Surrogate-model predictions

{"formula": "monoclinic hafnium oxide", "case": "strontium incorporated on the hafnium sublattice next to silicon incorporated on the oxygen sublattice", "xc": "ML-estimated HSE06 hybrid DFT", "pairing energy (energy cost of separating the pair) for neutral pair from neutral constituents [eV]": 5.22}
{"formula": "ordered In0.5Ga0.5As", "sg": "P-4m2, no. 115", "case": "interstitial palladium (Pd_i) diffusion, ordered zinc-blende, +1 charge state", "xc": "ML-predicted HSE06 hybrid DFT", "migration barrier [eV]": 0.29}
{"formula": "α-alumina", "case": "chlorine at an interstitial site next to calcium incorporated on the aluminum sublattice", "xc": "ML-predicted HSE06 hybrid DFT", "pairing energy (energy cost of separating the pair) for neutral pair from neutral constituents [eV]": 3.28}
{"formula": "zinc-blende gallium phosphide", "case": "tin incorporated on the gallium sublattice next to indium incorporated on the gallium sublattice", "xc": "surrogate HSE06 hybrid DFT", "pairing energy (energy cost of separating the pair) for In_Ga^{×} + Sn_Ga^{•} → (In_Ga-Sn_Ga)^{•} [eV]": 0}
{"formula": "wurtzite aluminum nitride", "case": "nickel at an interstitial site next to a missing nitrogen atom", "xc": "estimated HSE06 hybrid DFT", "remark": "shallow levels aren't counted", "(+/0) level relative to the valence band maximum [eV]": 3.8}
{"formula": "ordered Hf0.5Zr0.5O2", "sg": "Pc, no. 7", "case": "interstitial hafnium next to selenium incorporated on the oxygen sublattice, compositionally ordered alloy", "xc": "estimated HSE06 hybrid DFT", "pairing energy (energy cost of separating the pair) for Se_O^{×} + Hf_i′′ → (Se_O-Hf_i)′′ [eV]": 0.73}
{"formula": "cubic BAs", "sg": "F-43m", "case": "Sn on B's site next to interstitial H", "xc": "estimated HSE06 hybrid DFT", "remark": "shallow levels aren't counted", "(2+/+) level relative to the valence band maximum [eV]": 0.21}
{"formula": "sinoite (disilicon dinitride oxide)", "case": "phosphorus incorporated on the nitrogen sublattice next to sodium incorporated on the silicon sublattice", "xc": "ML-predicted HSE06 hybrid DFT", "pairing energy (energy cost of separating the pair) for Na_Si^{×} + P_N^{•} → (Na_Si-P_N)^{•} [eV]": 4.21}
{"formula": "quartz (silica)", "sg": "P3221, no. 154", "case": "interstitial oxygen next to scandium incorporated on the silicon sublattice", "xc": "surrogate HSE06 hybrid DFT", "remark": "shallow levels aren't counted", "(+/0) level relative to the valence band maximum [eV]": 1.19}
{"formula": "zincite (zinc oxide)", "case": "phosphorus incorporated on the oxygen sublattice next to magnesium incorporated on the zinc sublattice", "xc": "ML-predicted HSE06 hybrid DFT", "pairing energy (energy cost of separating the pair) for Mg_Zn^{×} + P_O^{•••} → (Mg_Zn-P_O)^{•••} [eV]": 0.06}
{"formula": "hexagonal lanthanum oxide", "case": "zirconium incorporated on the lanthanum sublattice next to beryllium incorporated on the lanthanum sublattice", "xc": "ML-predicted HSE06 hybrid DFT", "remark": "shallow levels aren't counted", "(0/2−) level relative to the valence band maximum [eV]": 4.82}
{"formula": "h-boron nitride", "case": "vanadium at an interstitial site next to a missing boron atom", "xc": "surrogate HSE06 hybrid DFT", "pairing energy (energy cost of separating the pair) for v_B′ + vanadium_i^{•} → (v_B-vanadium_i)^{×} [eV]": 6}
{"formula": "YAG", "sg": "Ia-3d, no. 230", "case": "interstitial cobalt (Co_i) diffusion, garnet, +2 charge state", "xc": "ML-estimated HSE06 hybrid DFT", "migration barrier [eV]": 0.61}
{"formula": "cubic scandium oxide", "sg": "Ia-3, no. 206", "case": "sulfur incorporated on the oxygen sublattice next to fluorine incorporated on the oxygen sublattice", "xc": "ML-HSE06 hybrid DFT", "remark": "shallow levels aren't counted", "(3+/+) level relative to the valence band maximum [eV]": 1.73}
{"formula": "zinc-blende ZnS", "case": "sodium incorporated on the zinc sublattice next to magnesium incorporated on the zinc sublattice", "xc": "ML-predicted HSE06 hybrid DFT", "pairing energy (energy cost of separating the pair) for Mg_Zn^{×} + Na_Zn′ + h⁺ → (Mg_Zn-Na_Zn)^{×} [eV]": 0.09}
{"formula": "cubic Y2O3", "sg": "Ia-3", "case": "Sn on Y's site next to interstitial Fe", "xc": "ML-estimated HSE06 hybrid DFT", "remark": "shallow levels aren't counted", "(−/2−) level relative to the valence band maximum [eV]": 5.33}
{"formula": "tetragonal strontium titanate", "case": "zinc incorporated on the strontium sublattice next to silicon incorporated on the strontium sublattice", "xc": "ML-estimated HSE06 hybrid DFT", "pairing energy (energy cost of separating the pair) for Fermi energy at the conduction band edge [eV]": 0.32}
{"formula": "zinc-blende gallium antimonide", "case": "tungsten incorporated on the gallium sublattice next to aluminum incorporated on the gallium sublattice", "xc": "ML-HSE06 hybrid DFT", "pairing energy (energy cost of separating the pair) for Al_Ga^{×} + W_Ga^{•} → (Al_Ga-W_Ga)^{•} [eV]": 0.03}
{"formula": "lithium tantalate", "sg": "R3c, no. 161", "case": "interstitial gallium (Ga_i) diffusion, rhombohedral, +3 charge state", "xc": "ML-r2SCAN meta-GGA", "migration barrier [eV]": 1.95}
{"formula": "SnO2", "sg": "P42/mnm", "case": "Nb migration by the interstitial mechanism, rutile, charge +3", "xc": "ML-estimated r2SCAN meta-GGA", "migration barrier [eV]": 1.49}
{"formula": "2H-tungsten diselenide", "case": "missing selenium atom next to iron incorporated on the tungsten sublattice", "xc": "ML-HSE06 hybrid DFT", "remark": "shallow levels aren't counted", "(0/−) level relative to the valence band maximum [eV]": 0.95}
{"formula": "monoclinic zirconia", "case": "phosphorus incorporated on the zirconium sublattice next to chlorine incorporated on the oxygen sublattice", "xc": "ML-estimated HSE06 hybrid DFT", "pairing energy (energy cost of separating the pair) for Cl_O^{•} + P_Zr′ → (Cl_O-P_Zr)^{×} [eV]": 1.24}
{"formula": "quartz-type germanium dioxide", "case": "vanadium at an interstitial site next to silicon incorporated on the germanium sublattice", "xc": "ML-estimated HSE06 hybrid DFT", "pairing energy (energy cost of separating the pair) for Fermi energy at mid-gap [eV]": 0.06}
{"formula": "cuprous oxide", "sg": "Pn-3m, no. 224", "case": "interstitial zirconium (Zr_i) diffusion, cuprite, +4 charge state", "xc": "surrogate HSE06 hybrid DFT", "migration barrier [eV]": 1.03}
{"formula": "zircon-type hafnium silicate", "case": "nitrogen at an interstitial site next to copper incorporated on the silicon sublattice", "xc": "estimated HSE06 hybrid DFT", "pairing energy (energy cost of separating the pair) for neutral pair from neutral constituents [eV]": 3.94}
{"formula": "zinc-blende AlAs", "sg": "F-43m", "case": "Al on As's site next to interstitial Li", "xc": "surrogate HSE06 hybrid DFT", "remark": "shallow levels aren't counted", "(+/0) level relative to the valence band maximum [eV]": 0.65}
{"formula": "monoclinic gallium oxide", "case": "iron incorporated on the gallium sublattice next to iron incorporated on the gallium sublattice", "xc": "surrogate HSE06 hybrid DFT", "pairing energy (energy cost of separating the pair) for Fe_Ga′ + Fe_Ga^{×} → (Fe_Ga-Fe_Ga)′ [eV]": 0.06}
{"formula": "anatase titanium dioxide", "case": "scandium incorporated on the titanium sublattice next to lutetium incorporated on the titanium sublattice", "xc": "ML-HSE06 hybrid DFT", "remark": "shallow levels aren't counted", "(0/2−) level relative to the valence band maximum [eV]": 1.15}
{"formula": "rhombohedral perovskite lanthanum aluminate", "case": "boron incorporated on the lanthanum sublattice next to boron incorporated on the lanthanum sublattice", "xc": "ML-HSE06 hybrid DFT", "pairing energy (energy cost of separating the pair) for B_La′′ + B_La^{×} → (B_La-B_La)′′ [eV]": 1.83}
{"formula": "zinc-blende Si0.5Ge0.5", "case": "fluorine incorporated on the germanium sublattice next to aluminum incorporated on the silicon sublattice, compositionally ordered alloy", "xc": "ML-estimated HSE06 hybrid DFT", "pairing energy (energy cost of separating the pair) for neutral pair from neutral constituents [eV]": 2.3}
{"formula": "bixbyite indium oxide", "case": "sulfur incorporated on the oxygen sublattice next to phosphorus incorporated on the oxygen sublattice", "xc": "ML-predicted HSE06 hybrid DFT", "remark": "shallow levels aren't counted", "(3+/+) level relative to the valence band maximum [eV]": 1.59}
{"formula": "2H-molybdenum disulfide", "case": "lanthanum incorporated on the molybdenum sublattice next to copper incorporated on the molybdenum sublattice", "xc": "ML-estimated HSE06 hybrid DFT", "remark": "shallow levels aren't counted", "(2−/3−) level relative to the valence band maximum [eV]": 1.34}